# Surrogate-model predictions for possibly hypothetical materials (not calculations)

Calculations on Ge10H13N3O3 (space group P2_1) with ML-r²SCAN+rVV10 yield an electron effective mass m* of 1.3 m0.

With ML-r2SCAN, we obtain for NaCu4(AsO4)3 (space group C2/c) an electron effective mass m* of 12 m0.